Surrogate-model predictions for real and hypothetical materials:

ML-r2SCAN run on Ac2CrO6(2 1 -1) surface (C2/c) finished: occupied surface-state energy relative to the VBM = 0.29 eV
ML-r2SCAN+rVV10 run on AlZn2GaAg2Hg2Se8(0 0 1) surface (Cm) finished: occupied surface-state energy relative to the VBM = 0.17 eV
ML-r2SCAN+U+rVV10 run on molybdenum tribromide(10-12) surface (P6_3/mcm) finished: occupied surface-state energy relative to the VBM = 0.31 eV
ML-r2SCAN+U run on Cs2FeAsO4(1 1 0) surface (Cm) finished: occupied surface-state energy relative to the VBM = 0.19 eV
ML-r2SCAN+rVV10 run on KPrSe2(10-14) surface (R-3m) finished: occupied surface-state energy relative to the VBM = 0.14 eV
ML-r2SCAN run on BaRaB4O8(0 1 1) surface (P1) finished: occupied surface-state energy relative to the VBM = 0.7 eV
ML-r2SCAN+U run on Ti2AlCuO6(0 0 1) surface (C2/c) finished: occupied surface-state energy relative to the VBM = 0.22 eV
ML-r2SCAN+rVV10 run on Hg2TeF2(0 0 1) surface (I4/mmm) finished: occupied surface-state energy relative to the VBM = 0.21 eV
ML-r2SCAN run on K8ZnCu3F16(0 0 1) surface (I4/mmm) finished: occupied surface-state energy relative to the VBM = 0.12 eV
ML-r2SCAN run on gallium phosphate(0 1 0) surface (C222_1) finished: occupied surface-state energy relative to the VBM = 0.8 eV
ML-r2SCAN run on molybdenum trioxide(1 0 1) surface (P-1) finished: occupied surface-state energy relative to the VBM = 0.28 eV
ML-r2SCAN run on Zn2Zr7O16(01-12) surface (R-3) finished: occupied surface-state energy relative to the VBM = 0.37 eV
ML-r2SCAN+rVV10 run on La3CuAlSe7(10-10) surface (P6_3) finished: occupied surface-state energy relative to the VBM = 0.20 eV
ML-r2SCAN run on C18H14O(1 0 -2) surface (P2_1) finished: occupied surface-state energy relative to the VBM = 0.18 eV
ML-r2SCAN run on BaMgCdTe3(0 2 1) surface (Cmcm) finished: occupied surface-state energy relative to the VBM = 0.17 eV
ML-r2SCAN run on Cr20S9N5O6F15(1 0 -4) surface (P-1) finished: occupied surface-state energy relative to the VBM = 0.23 eV
ML-r2SCAN run on ZnFe(CN)4(1 0 0) surface (P4_2/mcm) finished: occupied surface-state energy relative to the VBM = 0.40 eV
ML-r2SCAN+U run on FeF3 (C2/c), (31-1) surface finished: occupied surface-state energy relative to the VBM = 1.1 eV
ML-r2SCAN run on high-barium disilicate(0 0 1) surface finished: occupied surface-state energy relative to the VBM = 0.25 eV
ML-r2SCAN run on Rb2ZnF4 (Pnma), (100) surface finished: occupied surface-state energy relative to the VBM = 0.33 eV
ML-r2SCAN+U run on CoCuO(PO4) (Pnma), (1 0 0)-oriented surface finished: occupied surface-state energy relative to the VBM = 0.48 eV
ML-r2SCAN+rVV10 run on C10H10N2 (P21), (10-1) surface finished: occupied surface-state energy relative to the VBM = 0.19 eV
ML-r2SCAN run on TlAgMn2O6(1 0 1) surface (C2/c) finished: occupied surface-state energy relative to the VBM = 0.21 eV
ML-r2SCAN+rVV10 run on MgTe3(1 0 0) surface (P-42_1m) finished: occupied surface-state energy relative to the VBM = 0.15 eV